Machine-learning estimates for known or invented materials

[ML-r²SCAN+rVV10] LaAc5P6 in C2/m: shear modulus = 45.6 GPa
[ML-r²SCAN+rVV10 with HSE06 band edges] P21/c MoO2(10-1) on Fm-3m CaS(100) (remark: this method failed a lab check): n-type barrier height = 2.63 eV
[ML-HSE06 with spin-orbit coupling] CdAg2Ge3Te2Se3S3 in P-1: predicted Eg = 1.54 eV
[ML-r²SCAN+rVV10 with HSE06 band edges] rhombohedral MgAl2Se4(0001) on top of cubic C(100): VBM of the film relative to the substrate = 0.80 eV
[ML-r²SCAN+D4] OS in P3_221: formation energy per atom = -0.62 eV per atom
[ML-DD-RSH-CAM] BiSi2Se6 in P-1, bismuth monovacancy (remark: further charges may be stable): acceptor ionization energy (0/1-) = 0.71 eV
[ML-r²SCAN and r²SCAN+rVV10] K4HgP2 in R-3m: static dielectric constant = 7.4
[ML-DD-RSH-CAM with spin-orbit coupling] Zn2SiS4 in I-42m: predicted Eg = 4.80 eV
[ML-r²SCAN with HSE06 band edges] Nb3Sb on GaN(0001) (remark: this method failed a lab check): n-type barrier height = 0.73 eV
[ML-r²SCAN with HSE06's shift] a-Si–Al–O–N (22 at.% Si, 19.5 at.% Al, 28.6 at.% O and 29.8 at.% N) (remark: a learned potential made the glass; this method failed a lab check): predicted optical band gap Eg from the Tauc plot = 5.02 eV
[ML-HSE06 + SOC] ZnSe1−xTex (x = 0.3125)/In0.3125Al0.6875As0.9375P0.0625 heterojunction on a (001) InP substrate (remark: this method failed a lab check): CBM of the second layer relative to the first layer = 0.16 eV
[ML-HSE06 + SOC] InxGa1−xSb (x = 0.1875)/InxAl1−xSb (x = 0.5) heterojunction on a (001) InAs substrate (remark: this method failed a lab check): CBM of the second layer relative to the first layer = 0.43 eV
[ML-r2SCAN] Ba7Ta3O15 in P1: optical permittivity ε_opt = 4.10
[ML-r²SCAN+rVV10] rhombohedral Ba2PCl(10-14) on top of tetragonal CuInS2(110), fit 2 (remark: this method failed a lab check): separation work = 0.89 J m⁻²
[ML-r²SCAN+rVV10] Cs3Nb2Br9 in P6_3/mmc, (10-10)-oriented surface, from the bulk band edges: valence band maximum below the vacuum level = 4.24 eV
[ML-r2SCAN] Mn2Ni2Sn3 in Pnma, (100)-oriented surface: surface energy per unit area = 1.06 J m⁻²
[ML-r²SCAN with HSE06 band edges] ZrH on 4H-SiC(0001) (remark: this method failed a lab check): n-type barrier height = 0.94 eV
[ML-r²SCAN+rVV10] InAs3F18 in P-3c1: effective mass of electrons = 0.86 m₀
[ML-r2SCAN] Fe2Co2Ni2PdPt in Cmm2: K0 = 204 GPa
[ML-r2SCAN] Co2YSn in Fm-3m (remark: without LO-TO splitting): highest Γ-point phonon frequency = 209 cm⁻¹
[ML-r2SCAN] Gd10Lu3Sc3O24 in R-3, (3-1-21)-oriented surface, from the bulk band edges: valence band maximum below the vacuum level = 5.34 eV
[ML-HSE06 + SOC] InAs1−xPx (x = 0.4375)/GaAs1−xSbx (x = 0.5625) heterojunction on a (001) GaAs substrate (remark: this method failed a lab check): VBM of the first layer relative to the second layer = -0.60 eV
[ML-r²SCAN+rVV10] Mg5P2I4 in Cm, (001)-oriented surface: surface energy per unit area = 0.26 J m⁻²
[ML-r²SCAN with HSE06 band edges] ScAlCO in P6_3mc, zirconium replacing scandium, Δμ at the growth limit of lowest defect ΔHf (remark: further charges may be stable): formation energy for EF in the middle of the band gap = 0.29 eV